{"formula": "Tl2Ga2SiGeO8", "sg": "Cc", "xc": "ML-HSE06 hybrid DFT", "clamped-ion dielectric permittivity ε(∞)": 3.2}
{"formula": "NaCsS", "sg": "P4/nmm, no. 129", "xc": "ML-HSE06 hybrid DFT", "clamped-ion dielectric permittivity ε(∞)": 3.5}
{"formula": "Ag3CuS2", "sg": "P1", "xc": "ML-r2SCAN meta-GGA", "ε∞ (r2SCAN)": 9}
{"formula": "RuHg2Br8", "sg": "P-1, no. 2", "xc": "ML-HSE06 hybrid DFT", "clamped-ion dielectric permittivity ε(∞)": 5.1}
{"formula": "KYCd2S4", "sg": "Amm2", "xc": "ML-r2SCAN meta-GGA", "ε∞ (r2SCAN)": 5.0}
{"formula": "Ca6SrO9", "sg": "P21, no. 4", "xc": "ML-r2SCAN meta-GGA", "clamped-ion dielectric permittivity ε(∞)": 3.4}
{"formula": "MoBa3O6", "sg": "P21/c, no. 14", "xc": "ML-HSE06 hybrid DFT", "clamped-ion dielectric permittivity ε(∞)": 4.2}
{"formula": "titanium tetrafluoride", "sg": "I4/mmm, no. 139", "xc": "ML-HSE06 hybrid DFT", "clamped-ion dielectric permittivity ε(∞)": 2.7}
{"formula": "Ga2ZnTe2Se2", "sg": "C2, no. 5", "xc": "ML-r²SCAN and r²SCAN+rVV10", "clamped-ion dielectric permittivity ε(∞)": 8}
{"formula": "LiCuS", "sg": "F-43m", "xc": "ML-HSE06 hybrid DFT", "clamped-ion dielectric permittivity ε(∞)": 5.8}
{"formula": "NiFe2K2S2O8F4", "sg": "R3m, no. 160", "xc": "ML-HSE06 hybrid DFT", "clamped-ion dielectric permittivity ε(∞)": 2.5}
{"formula": "Rb2Te", "sg": "Pnma", "xc": "ML-r²SCAN and r²SCAN+rVV10", "clamped-ion dielectric permittivity ε(∞)": 3.7}
{"formula": "Na3Li3As2", "sg": "P21/m", "xc": "ML-r2SCAN meta-GGA", "clamped-ion dielectric permittivity ε(∞)": 6.6}
{"formula": "V2Pr2Cl7", "sg": "Fd-3m, no. 227", "xc": "ML-HSE06 hybrid DFT", "clamped-ion dielectric permittivity ε(∞)": 4.1}
{"formula": "thallium fluoroberyllate", "sg": "Pnma, no. 62", "xc": "ML-r2SCAN meta-GGA", "ε∞ (r2SCAN)": 3.0}
{"formula": "KYP2O7", "sg": "P21/m", "xc": "ML-HSE06, on the structure from r²SCANh", "optical dielectric constant ε∞ calculated with HSE06": 2.4}
{"formula": "HfNb3(PO4)6", "sg": "R3", "xc": "ML-HSE06 hybrid DFT", "clamped-ion dielectric permittivity ε(∞)": 3.4}
{"formula": "Ni3Ca3Cl2O11", "sg": "Cmmm, no. 65", "xc": "ML-r²SCAN+U", "clamped-ion dielectric permittivity ε(∞)": 4.2}
{"formula": "CuCo2Fe2ZnO8", "sg": "I4mm, no. 107", "xc": "ML-HSE06 hybrid DFT", "clamped-ion dielectric permittivity ε(∞)": 5.4}
{"formula": "MgCa2GeSe4", "sg": "I-4, no. 82", "xc": "ML-r²SCANh", "clamped-ion dielectric permittivity ε(∞)": 6.0}
{"formula": "tetragonal double perovskite strontium zinc tungstate", "xc": "ML-HSE06 hybrid DFT", "clamped-ion dielectric permittivity ε(∞)": 4.1}
{"formula": "RbAlO2", "sg": "Pbca", "xc": "ML-HSE06 hybrid DFT", "clamped-ion dielectric permittivity ε(∞)": 2.6}
{"formula": "C20H15N3O", "sg": "Pbca, no. 61", "xc": "ML-r2SCAN meta-GGA", "clamped-ion dielectric permittivity ε(∞)": 3.1}
{"formula": "Al2PN", "sg": "R-3m", "xc": "ML-r2SCAN meta-GGA", "ε∞ (r2SCAN)": 7.5}
{"formula": "K12PdSi11S30", "sg": "P1", "xc": "ML-r2SCAN meta-GGA", "ε∞ (r2SCAN)": 4.0}
{"formula": "Al4Ba3O9", "sg": "R32, no. 155", "xc": "ML-r2SCAN meta-GGA", "clamped-ion dielectric permittivity ε(∞)": 3.0}
{"formula": "WZn2MgO6", "sg": "R3, no. 146", "xc": "ML-HSE06 hybrid DFT", "clamped-ion dielectric permittivity ε(∞)": 4.3}
{"formula": "ytterbium aluminum garnet", "sg": "Pnma, no. 62", "xc": "ML-HSE06 hybrid DFT", "clamped-ion dielectric permittivity ε(∞)": 3.4}
{"formula": "NpCsO3", "sg": "Pmn21, no. 31", "xc": "ML-HSE06 hybrid DFT", "clamped-ion dielectric permittivity ε(∞)": 3.9}
{"formula": "Mg3Zn2O5", "sg": "P1", "xc": "ML-r2SCAN meta-GGA", "clamped-ion dielectric permittivity ε(∞)": 3.3}
{"formula": "Ga2Sr3N4", "sg": "C2/m, no. 12", "xc": "ML-HSE06 hybrid DFT", "clamped-ion dielectric permittivity ε(∞)": 5.5}
{"formula": "Ag6Ta2Sc3SbO15", "sg": "I41/amd, no. 141", "xc": "ML-HSE06 hybrid DFT", "clamped-ion dielectric permittivity ε(∞)": 4.6}